Neural-network predictions for possibly hypothetical materials

crystal, space group, method, remark, result
Gd(SeH)Se, P21/m, ML-r2SCAN+rVV10, -, predicted band gap 1.91 eV
4H-SiC covered by a-Zr0.9La0.1O1.95, -, ML-r2SCAN with hybrid band edges, a learned potential made the glass; this method failed a lab check, electron barrier 0.30 eV